Properties predicted by machine learning for materials that may not exist:

ML-r²SCAN+rVV10 run on bilayer of CrTe₂ (remark: this method failed a lab check) finished: reversible work of separation per unit interface area = 0.509 J/m2
ML-r²SCAN+rVV10 with HSE06 band edges run on Au(001)/Ta₃N₅(110) interface finished: n-SBH = 0.60 eV
ML-r²SCAN+rVV10 with HSE06 band edges run on Pt(111)/Li₃PO₄(110) interface finished: n-SBH = 5.42 eV
ML-r2SCAN meta-GGA run on CaNi₂Gd₂O₆ (space group #121) finished: E_f = -2.63 eV per atom
ML-r²SCAN+rVV10 run on amorphous As₃₄Se₆₆ (at.%) (remark: a learned potential made the glass) finished: Young modulus = 14.1 GPa
ML-r²SCAN with HSE06 band edges run on PdP2 (space group P21/c), P vacancy (remark: further charges may be stable) finished: E(0/-1) - E_VBM = 0.48 eV
ML-r²SCAN+rVV10 with HSE06 band edges run on SnCdSbP (space group #9), C_Sb, at the chemical potential limit most favorable to the defect (remark: further charges may be stable) finished: formation energy for EF in the middle of the band gap = 3.07 eV
ML-r²SCAN with HSE06's shift run on amorphous La₀.₆₁Y₀.₃₉O₀.₉₈₂N₀.₃₄₅ (remark: a learned potential made the glass; this method failed a lab check) finished: predicted Tauc band gap = 3.01 eV
ML-r²SCAN+rVV10 run on In₃CuMg (space group #14), (0 1 0) facet finished: electron work function = 4.07 eV
an ML model of the study of adsorption in HSE06 (starting from r²SCAN's structures) run on AlW₂Ge₃ (space group #99), (0 0 1) facet finished: energy of oxygen adsorption with the Heyd–Scuseria–Ernzerhof (HSE06) functional = -0.58 eV
ML-r2SCAN meta-GGA run on crystalline AlW in contact with Al₂O₃ (remark: a learned potential made the glass; this method failed a lab check) finished: gate electrode EWF = 3.88 eV
ML-r²SCAN+rVV10 run on amorphous B₀.₅₁Si₀.₄₉O₀.₉₂₈N₀.₅₄₅ (remark: a learned potential made the glass) finished: energy of formation = -2.01 eV per atom
ML-r²SCAN+rVV10 run on amorphous Ge36Zn27W23Ga14 oxide (remark: a learned potential made the glass) finished: Young modulus = 56 GPa
ML-r2SCAN meta-GGA run on AlCd₂LiS₄ (space group #2) finished: electron band mass = 0.28 m_e
ML-r2SCAN meta-GGA run on Co₄VScGe₂ (space group #164), (011̄2) facet finished: γ_surf = 1.93 J/m2
ML-HSE06 hybrid DFT run on Zn₂SrO₃ (space group #44) finished: predicted bandgap = 2.89 eV
ML-HSE06 hybrid DFT run on Mg3BN3 (space group P63/mmc), Li on Mg's site (remark: further charges may be stable) finished: E(0/-1) - E_VBM = 0.75 eV
ML-r²SCAN+rVV10 run on Fd3̄m YPt₂(110) on P3₁21 BeF₂(101̄0) (remark: this method failed a lab check) finished: work of separation (WoS) = 1.49 J/m2
ML-r2SCAN meta-GGA run on PtYP (space group #194) finished: bulk modulus K = 138 GPa
an ML model of a dielectric-dependent hybrid+SOC run on NaNbO₃/K₀.₅Ag₀.₅TaO₃ heterojunction on BaTiO₃(001) (remark: this method failed a lab check) finished: band offset CBM(second layer) − CBM(first layer) = 0.48 eV
ML-r²SCAN+rVV10 run on amorphous SnO₂–In₂O₃–ZnO (67.9 mol% SnO₂, 23.5 mol% In₂O₃, 8.6 mol% ZnO) (remark: a learned potential made the glass) finished: energy of formation = -1.75 eV per atom
ML-r2SCAN meta-GGA run on CaPt2Al4 (space group I4/mmm), (112) surface finished: electron work function = 3.87 eV
ML-HSE06 hybrid DFT run on Bi₃InCrGd₃ClO₁₃ (space group #12) finished: predicted bandgap = 2.06 eV
ML-r²SCAN with HSE06 band edges run on Nb₇LaO₁₂ (space group #14), F_O, at the chemical potential limit most favorable to the defect (remark: further charges may be stable) finished: formation energy for EF in the middle of the band gap = 0.15 eV